Machine-learning estimates, not calculations

P-31c Ti6O(0001) on R-3m B(10-11) was studied in ML-estimated r²SCAN+rVV10 (remark: this method failed a lab check: work of separation), where its work of separation equals 5.64 J/m².
Within ML-estimated r²SCAN+rVV10, tantalum nitride (10-10) (P-62m) on tetragonal CoPt(100) is found to have a work of separation of 4.27 J/m².
Within ML-estimated r²SCAN+rVV10, an AgMg(110) coating on rock salt-type hafnium carbide (001) (remark: this method has passed no lab check, and failed one on pairs that react) is found to have a work of separation of 1.69 J/m².
Within ML-estimated r²SCAN+rVV10, Pm-3m PdCu3(110) on Fm-3m Na2S(110) (remark: this method failed a lab check: work of separation) is found to have a work of separation of 1.2 J/m².
CsCl-type PrCd(100) on hexagonal zinc oxide (11-20) was studied in ML-estimated r²SCAN+rVV10 (remark: this method failed a lab check: work of separation), where its work of separation equals 2.72 J/m².
bcc vanadium(110) on monoclinic Hf2Te(100) was studied in ML-estimated r²SCAN+rVV10, where its work of separation equals 2.81 J/m².
Within ML-estimated r²SCAN+rVV10, tetragonal VNi3(101) on orthorhombic Sr3P4(110) (remark: this method failed a lab check: work of separation) is found to have a work of separation of 2.65 J/m².
CsCl-type SmRh(110) on fcc copper(100) was studied in ML-estimated r²SCAN+rVV10, where its work of separation equals 2.96 J/m².
Within ML-estimated r²SCAN+rVV10, rhombohedral NaErS2(10-11) on hexagonal cadmium selenide (11-20) is found to have a work of separation of 0.51 J/m².
Within ML-estimated r²SCAN+rVV10, monoclinic Ni5Ge3(100) on cubic carbon(110) (remark: this method failed a lab check: work of separation) is found to have a work of separation of 3.79 J/m².
Within ML-estimated r²SCAN+rVV10, a nickel monoaluminide (110) coating on rock salt-type potassium chloride (110) (remark: this method failed a lab check: a work of adhesion's change between two substrates) is found to have a work of separation of 0.39 J/m².
tetragonal AlInP2(001) [zincblende (100)] on spinel cobalt(II,III) oxide (100) was studied in ML-estimated r²SCAN+rVV10, where its work of separation equals 2.5 J/m².